Machine-learning estimates, not calculations

Within ML-predicted HSE06, a complex of In in place of one Ti atom and a vacant O site in tetragonal SrTiO3 (I4/mcm) is found to have a binding energy, neutral complex from neutral partners of 3.11 eV.
The Sb-on-Cu substitution with one F atom in place of a host O atom as its nearest neighbour in cuprite Cu2O was studied in ML-predicted HSE06, where its charge-neutral pair binding energy equals 1.62 eV.
The Te_O-H_i complex in α-Al2O3 was studied in ML-predicted HSE06, where its binding energy associated with Te_O(0) + H_i(+1) → Te_O–H_i(+1) equals 0.72 eV.
The Ti_Hf-Be_i pair in polar orthorhombic HfO2 was studied in ML-HSE06, where its binding energy when E_F lies at the host's own trapped hole's level equals 0.14 eV.
A complex of boron replacing a molybdenum atom and selenium substituting for sulfur in bulk 2H-MoS2 was studied in ML-HSE06, where its Fermi-level-dependent binding energy at the valence band's top equals 0.21 eV.
Within ML-estimated HSE06, S on N's site next to interstitial Li in bulk hexagonal BN is found to have a binding energy (positive if they attract) (Fermi level at mid-gap) of -1.22 eV.
A complex of indium substituting for silicon and a nitrogen atom at an interstitial site in c-Si was studied in ML-estimated HSE06, where its binding energy (positive if they attract) (Fermi level at the conduction band's bottom) equals 0.19 eV.
Within ML-estimated HSE06, the As_N-Co_i pair in wurtzite GaN is found to have a binding energy (positive if they attract) (between neutral defects) of 0.22 eV.
Substitutional chlorine on the nitrogen sublattice next to zinc replacing an aluminum atom in 2H-AlN was studied in ML-HSE06, where its complex binding energy, Cl_N(0) + Zn_Al(-1) → Cl_N–Zn_Al(-1) equals 0.82 eV.
Within estimated hybrid DFT (HSE06), a complex of vanadium at an interstitial site and a scandium atom occupying a silicon lattice site in zinc-blende GeSi (F4̄3m) (ordered mixed crystal) is found to have a binding energy (positive if they attract) (Sc_Si(-1) + vanadium_i(+2) → Sc_Si–vanadium_i(+1)) of 0.96 eV.
Scandium on the gallium site paired with a nitrogen interstitial in crystalline InGaZnO4, with Ga and Zn ordered in rows was studied in ML-HSE06, where its binding energy of the complex formed via Sc_Ga(0) + N_i(0) → Sc_Ga–N_i(0) equals 0.28 eV.
Within ML-estimated HSE06, silver substituting for cadmium next to bromine in place of one tellurium atom in zinc-blende CdTe is found to have a binding energy, neutral complex from neutral partners of 1.9 eV.
Within ML-HSE06, the C-on-Si substitution adjacent to Sb on the Si sublattice in 4H-SiC (P63mc) is found to have a binding energy for all-neutral constituents of 0.17 eV.
Within surrogate HSE06, a single P atom replacing Zr with P substituting for Zr as its nearest neighbour in m-ZrO2 is found to have a Fermi-level-dependent binding energy at the host's own trapped hole's level of 0.63 eV.
Within ML-predicted HSE06, an extra Cu atom between lattice sites adjacent to interstitial F in diamond-cubic Ge (Fd-3m) is found to have a binding energy when E_F lies at mid-gap of 0.46 eV.
Within surrogate HSE06, B at a site normally held by La next to interstitial O in hexagonal La2O3 is found to have a charge-neutral pair binding energy of 0.09 eV.
A nearest-neighbor pair of a Na_Zr substitution and La replacing a Zr atom in Hf0.5Zr0.5O2 in hafnia's polar orthorhombic form, with Hf and Zr in alternate (001) planes was studied in ML-HSE06, where its energy gain upon La_Zr(+1) + Na_Zr(+1) → La_Zr–Na_Zr(+2) equals 0.7 eV.
Within ML-HSE06, Sr on Si's site next to a vacancy of N in β-Si3N4 (P63/m) is found to have a binding energy of the -2 complex of 2.76 eV.
C at an interstitial site in the first coordination shell of a single O vacancy in β-Ga2O3 (C2/m) was studied in ML-predicted HSE06, where its binding energy (positive if they attract) (v_O(+2) + C_i(+1) → v_O–C_i(+3)) equals -0.2 eV.
A nearest-neighbor pair of a Co_i interstitial and Zr in place of one C atom in cubic diamond (C) was studied in ML-HSE06, where its binding energy (positive if they attract) (between neutral defects) equals 0.85 eV.
The Ca_Si-V_Si pair in alpha-quartz SiO2 (P3221) was studied in estimated HSE06, where its fixed-charge binding energy (q = -1) equals 3.53 eV.
The Fe_Zn-Ga_O pair in zincite (ZnO) was studied in surrogate HSE06, where its equilibrium binding energy at mid-gap equals 0.63 eV.
The 1NN complex of Ta at a site normally held by In with the Ge-on-In substitution in bixbyite In2O3 was studied in estimated HSE06, where its binding energy for E_F pinned at mid-gap equals -0.49 eV.
La at a site normally held by Ge next to the In-on-Ge substitution in quartz-type GeO2 was studied in estimated HSE06, where its pair binding energy (In_Ge(-1) + La_Ge(-1) → In_Ge–La_Ge(-2)) equals -0.71 eV.